Formula & Space group & Functional & Phonon-limited resistivity at 300 K [μΩ cm] \\
\hline
hexagonal Cu1 Ni2 Y6 & P-62m & ML-PBEsol with spin–orbit coupling & 142 \\
orthorhombic Al2 Ba1 Ge2 Sr2 & Immm & ML-r²SCAN & 69 \\
rhombohedral C1 Hf2 O3 Ti2 Zr4 & R-3m & ML-r²SCAN & 53 \\
MnIr4 & I4/m & ML-PBEsol & 26.0 \\
Pd7Ga2O10 & P4/mbm & ML-PBEsol & 28.2 \\
Sc3Co2Sb5Ru5 & F-43m & ML-r²SCAN & 74 \\
orthorhombic La3 Mg4 Sr1 & Pmmm & ML-PBEsol with spin–orbit coupling & 79 \\
rhombohedral B4 C2 Cu3 Mn6 & R3 & ML-PBEsol & 87 \\
cubic Os2 Th1 & Fd-3m & ML-r²SCAN & 99 \\
La3InN & Cmcm & ML-r²SCAN & 93 \\
hexagonal Au7 Mg2 Nb3 Y1 Zn3 & P-6m2 & ML-r²SCAN & 44.9 \\
monoclinic Nb1 Sb1 Zr3 & C2/m & ML-PBEsol with spin–orbit coupling & 115 \\